These calculated values have been blurred a little, so none is exact.

Note that the approximate r²SCAN solute-vacancy binding energy (positive if they attract) for V_Ag-mediated Mg_Ag diffusion in Ag (Fm-3m, fcc) is -0.04 eV.
In the approximate HSE description of V_Mg-mediated Cd_Mg diffusion in Mg1 O1 (Fm-3m, rock-salt, q = -2), the migration barrier (in all three dimensions) is about 2.45 eV.
Within approximate HSE06+SOC, the hole barrier from the first layer into the second for Al0.5625Ga0.4375As0.0625Sb0.9375/InAs0.625P0.375 on In0.125Ga0.875Sb(110) comes to about 0.36 eV.
For a nearest-neighbor C_Si–F_O pair in low quartz (SiO2) (remark: the host may rearrange around F_O(0)), the binding energy (positive if they attract) (between neutral defects) expected from approximate HSE is 1.80 eV.
Estimated metastable transition level above valence band (+1/0) for a nearest-neighbor Al_La–Ge_La pair in hexagonal La2O3 (approximate r²SCAN): 2.8 eV.
If you need the electron barrier from the lower sheet into the upper for a bilayer with PbO on top of YOBr, approximate r²SCAN+rVV10 with HSE06 band edges gives 0.4 eV.
Turning to the a-HfSiO4–crystalline MoTiN2 interface, interfacial oxygen 2 nm⁻² (remark: a learned potential made the glass; doubtful), the approximate r²SCAN with HSE06 band edges hole barrier amounts to about 3.9 eV.
Going by approximate r²SCAN, the upper bound on the migration barrier (in all three dimensions) for interstitial germanium (Ge_i) diffusion in Ga1 In1 O4 Zn1 (P2/m, ordered crystalline, q = +4) (remark: In r2SCAN a form with the displaced host atom further from the guest, or the host further rearranged, lies up to 0.9 eV below the lowest compact form) should be about 2.76 eV.
Checked the approximate r²SCAN free energy of segregation to grain boundaries for the Sn impurity in Al at T = 600 K and got about -0.4 eV.
If you need the binding energy (positive if they attract) (between neutral defects) for a nearest-neighbor Si_Hf–O_i pair in polar orthorhombic HfO2 (Pca21), approximate HSE gives about 1.72 eV.
With approximate r²SCAN, the migration barrier (in all three dimensions) for F migration by the interstitial mechanism in AlAs (F-43m, zinc-blende, charge -1) is 1.58 eV.
The predicted segregation energy (from the interior of GaN) for Ge replacing Al or Ga at the interface of Al0.25Ga0.75N grown on GaN(0001) (2.85 × 10¹⁴ atoms per square centimeter), using approximate HSE, is about 0.06 eV.
Method: approximate HSE06+SOC; property: electron barrier from the first layer into the second; structure: In0.1875Al0.8125P/GaP on GaP(110); value: 0.3 eV.
According to approximate r²SCAN, the migration barrier (in all three dimensions) for interstitial silicon (Si_i) diffusion in Al5 O12 Y3 (Ia-3d, garnet, q = +4) equals about 2.1 eV.
